Machine-learning estimates, not calculations

- orthorhombic Si2N2O, nearest-neighbor pair of a Zr atom occupying a Si site and a Ti_Si substitution: surrogate HSE06 binding energy (positive if they attract) (Ti_Si(0) + Zr_Si(0) + h⁺ → Ti_Si–Zr_Si(+1)) 0.26 eV
- diamond, S on C's site next to interstitial O: ML-estimated HSE06 binding energy associated with S_C(+2) + O_i(0) → S_C–O_i(+2) 0.27 eV